Estimates, from a fitted model

For each compound: ML-estimated Young modulus [GPa]; ML-estimated Debye temperature Θ_D [kelvins]
Ni0.4Ir0.6 is 378, 392
Ho0.6Gd2.4PO7 is 160, 409
Bi0.83Rh0.17 is 36.6, 111
Ta4AlC5 is 435, 558
Al2Bi0.85Cd0.15Sb is 62, 236
BaCu3Ir4O12 is 175, 374
Gd0.95Mg0.05Bi is 74, 183
Mn2AlO2 (Cmmm) is 174, 521